Estimated by a model fitted to DFT

ZrO2 in P42/nmc, interstitial Ru diffusion, tetragonal, charge 0 by surrogate r2SCAN → rate-limiting migration barrier 1.8 eV
α-Al2O3, Fe-on-Al substitution immediately neighbouring Li substituting for Al by estimated HSE06 → complex binding energy, Fe_Al(0) + Li_Al(0) → Fe_Al–Li_Al(0) 1.25 eV
monoclinic HfO2, nearest-neighbour pair of interstitial N and In substituting for Hf by surrogate HSE06 (remark: shallow levels aren't counted) → transition level below conduction band (+3/+2) 5.57 eV
tungstenite (WS2) in P63/mmc, Cu_W-Ti_W pair by ML-predicted HSE06 → binding energy evaluated at the valence band's top 0.4 eV